Predictions of a model fitted to DFT.

ML-r2SCAN run on CuGa12Al6 (space group R-3m) finished: formation energy = 0.08 eV atom⁻¹
ML-r2SCAN run on V12Cr3Br (space group Pmmm) finished: formation energy = -0.02 eV atom⁻¹
ML-r2SCAN run on YSc2Al (space group Immm) finished: formation energy = -0.21 eV atom⁻¹
ML-r2SCAN run on Sc2SiO5 (space group Cmcm) finished: formation energy = -3.51 eV atom⁻¹
ML-HSE06 run on BaB2C8 (space group Amm2) finished: formation energy = -0.18 eV atom⁻¹
ML-r2SCAN run on Sr4CaGa2 (space group P63/mmc) finished: formation energy = -0.24 eV atom⁻¹
ML-r2SCAN run on LaPt4SnAs2 (space group P4/mmm) finished: formation energy = -0.69 eV atom⁻¹
ML-r2SCAN run on GaNaO3 (space group R-3) finished: formation energy = -1.44 eV atom⁻¹
ML-r²SCAN+rVV10 run on RhPd2Bi (space group Pmma) finished: formation energy = -0.14 eV atom⁻¹
ML-r2SCAN run on LiMgVSi (space group F-43m) finished: formation energy = -0.11 eV atom⁻¹
ML-r2SCAN run on BaNi2Al5 (space group Immm) finished: formation energy = -0.48 eV atom⁻¹
ML-r2SCAN run on Sc2RhGe (space group P21/m) finished: formation energy = -0.91 eV atom⁻¹
ML-r2SCAN run on RbLiNpTe3 (space group Cmcm) finished: formation energy = -1.27 eV atom⁻¹
ML-r2SCAN run on CaYNiIr (space group P42/mnm) finished: formation energy = -0.42 eV atom⁻¹
ML-r²SCAN+rVV10 run on LiZnCr2Te4 (space group P2221) finished: formation energy = -0.53 eV atom⁻¹
ML-r²SCAN+rVV10 run on Zn3Mn3O8 (space group R-3m) finished: formation energy = -1.93 eV atom⁻¹